Surrogate-model predictions

cubic Pd₃Sn(100) on top of cubic CsPbCl₃(100) was studied in estimated r2SCAN+rVV10 (remark: this method failed a lab check: work of separation), where its work of separation equals 0.96 J/m². Within estimated r2SCAN+rVV10, fcc Au(110) on top of orthorhombic TlF(100) (remark: this method failed a lab check: work of separation) is found to have a work of separation of 0.73 J/m². Within estimated r2SCAN+rVV10, bcc Ta(100) on top of rhombohedral Bi(0001) is found to have a work of separation of 1.9 J/m². Within estimated r2SCAN+rVV10, orthorhombic Cu₂GeTe₃(010) on top of β-Ta₂N(112̄1̄) is found to have a work of separation of 1.98 J/m². tetragonal Sn(100) on top of trigonal Ag₂F(011̄1) was studied in estimated r2SCAN+rVV10, where its work of separation equals 1.27 J/m². P63/mmc Cd(10-11) on P63mc AlN(11-20) was studied in estimated r2SCAN+rVV10 (remark: this method failed a lab check: work of separation), where its work of separation equals 1.07 J/m². Within estimated r2SCAN+rVV10, cubic TiW(111) [bcc (111)] on top of orthorhombic LaInO₃(110) (remark: this method failed a lab check: work of separation) is found to have a work of separation of 3.43 J/m². Within estimated r2SCAN+rVV10, antifluorite Ir₂P(110) on top of orthorhombic Bi₂SiO₅(100) (remark: this method failed a lab check: work of separation) is found to have a work of separation of 1.67 J/m². tetragonal Ti₅Si₄(001) on top of orthorhombic KAs(001) was studied in estimated r2SCAN+rVV10 (remark: this method failed a lab check: work of separation), where its work of separation equals 1.09 J/m². cubic Nb₃Sn(110) on top of bcc Na(111) was studied in estimated r2SCAN+rVV10, where its work of separation equals 1.23 J/m². Within estimated r2SCAN+rVV10, orthorhombic Al₄CO₄(010) on top of zircon-type TaBO₄(110) is found to have a work of separation of 2.12 J/m². Pm-3m YPt3(111) on R32 Ni3Se2(10-11) was studied in estimated r2SCAN+rVV10, where its work of separation equals 1.93 J/m². Within estimated r2SCAN+rVV10, I4/mmm WSi2(001) on Fm-3m La(111) is found to have a work of separation of 3.49 J/m². hexagonal WC(101̄1) on top of orthorhombic Cu₃Sn(001) was studied in estimated r2SCAN+rVV10, where its work of separation equals 2.88 J/m². tetragonal Mo₂B(001) on top of fcc Ag(100) was studied in estimated r2SCAN+rVV10, where its work of separation equals 3.15 J/m². hexagonal Re(0001) on top of trigonal CaMg₂Sb₂(101̄1) was studied in estimated r2SCAN+rVV10 (remark: this method failed a lab check: work of separation), where its work of separation equals 1.79 J/m².